Crystal; Symmetry; Functional; Maximum polar LO phonon wavenumber [cm^-1]
tetragonal Sn5CaBa4O15; P4/mmm; ML-DFT (r2SCAN); 746
tetragonal TiPtBa2O6; I4/m; ML-DFT (r2SCAN); 724
triclinic HfSc2Y2La2RaO12; P1; ML-DFT (r2SCAN); 698
triclinic OsTi3O8; P1; ML-r2SCAN+U and HSE06; 843
Y2HfBe2S5O2; Pm; ML-DFT (r2SCAN); 800
orthorhombic SnMgAg2S4; Pmn21; ML-r2SCAN+rVV10 and r2SCAN; 390
trigonal Zn3BaSe4; P3121; ML-r2SCAN+rVV10 and r2SCAN; 251
hexagonal Al4Se3S; P63mc; ML-r2SCAN+rVV10 and r2SCAN; 463
orthorhombic Zn2AsP; P212121; ML-r2SCAN+rVV10 and r2SCAN; 369
rhombohedral LiCdN3O6; R3; ML-DFT (r2SCAN); 1401
Rb3GaS3; C2/m; ML-r2SCAN and r2SCAN+rVV10; 377
tetragonal CoK2S2; P4; ML-r2SCAN+rVV10 and HSE06; 349
triclinic LiHGe2O2; P-1; ML-DFT (r2SCAN); 2140
rhombohedral AlBe2NaO4; R-3m; ML-DFT (r2SCAN); 1025
rhombohedral WMnLi3O8; R3m; ML-DFT (r2SCAN); 1006
rhombohedral MgC2S2O6F6; R-3; ML-r2SCAN and r2SCAN+rVV10; 1369